## melt-quenched amorphous Si0.85B0.15O1.15N0.52
ML-r2SCAN with HSE06's shift results
remark: a learned potential made the glass; this method failed a lab check
estimated optical band gap (Tauc): 5.45 eV